Estimates, from a fitted model

Columns: ML-estimated lattice parameter a [Å]; ML-estimated highest phonon frequency [cm⁻¹]
Al3CsH3 (space group Fm-3m, cubic) is 9.11, 1500
TbGe2N2 (space group P4/mbm) is 6.65, 650
FeMg6N6Pb2 (space group P-3, trigonal) is 4.906, 700
Cs2KScF6 (space group Fm-3m) is 8.99, 490
LaSbSrTe4 (space group I4/mmm, tetragonal) is 5.748, 170
LuSn intermetallic (space group Fm-3m, cubic) is 4.496, 140
BBa3N3 (space group P4/mmm, tetragonal) is 4.611, 1700
InOs2 (space group P63/mmc) is 3.969, 250